Crystal & Space group & Functional & Remark & Predicted bandgap [eV] \\
\hline
Ra2SrOsO6 & Fm-3m & ML-HSE & - & 0.89 \\
BaAu2Te2 & Pnma & ML-HSE & - & 0.72 \\
CaNiCo2O6 & P213 & ML-HSE & - & 2.71 \\
CaSr3Mn4O12 & P-6m2 & ML-HSE & - & 3.16 \\
Pa2PuO6 & P-3m1 & ML-HSE & - & 0.00 \\
Ba20O8(AsO3)5(AsO4)3 & P1 & ML-HSEsol & - & 3.19 \\
Tb7TmLu7BF48 & Cm & ML-HSE & 4f levels left out & 8.90 \\
Ca4Y6Te13 & P-31m & ML-HSE & - & 1.55 \\